Surrogate-model predictions (not simulated directly):

Task: estimate the ML-r2SCAN+rVV10 result for the neutral V_{Ge} defect in Ge₃S₅ in C2/m (in the germanium-rich limit).
Answer: defect formation energy 1.35 eV

Task: estimate the ML-r²SCAN result for Mn at infinite dilution in aluminum (Al) in P6₃/mmc.
Answer: enthalpy of dissolution of the solute from its elemental form -0.52 eV

Task: estimate the ML-r²SCAN result for ordered Ba₀.₂₅Sr₀.₅Ca₀.₂₅SiO₃(112̄0) surface in R3m.
Answer: IP 5.80 eV

Task: estimate the ML-r²SCAN result for RuW on amorphous HfSiO4 (remark: a learned potential made the glass; this method failed a lab check).
Answer: effective work function (EWF) 4.38 eV